Estimated by a model fitted to DFT

With ML-predicted r2SCAN+rVV10, we obtain for P63/mmc PtSb(10-11) on Im-3m W(100) a work of separation of 4.26 J/m².
Calculations on cubic Fe(100) covered by tetragonal MoSi$_2$(001) with ML-predicted r2SCAN+rVV10 yield a work of separation of 4.54 J/m².
Calculations on trigonal Ho$_2$O$_2$Se(01$\bar{1}$1) covered by rhombohedral MoB$_2$(01$\bar{1}$2) with ML-predicted r2SCAN+rVV10 (remark: this method failed a lab check: work of separation) yield a work of separation of 1.59 J/m².
Calculations on tetragonal AgInS$_2$(110) covered by rhombohedral PdCoO$_2$(01$\bar{1}$2) with ML-predicted r2SCAN+rVV10 (remark: this method failed a lab check: work of separation) yield a work of separation of 0.8 J/m².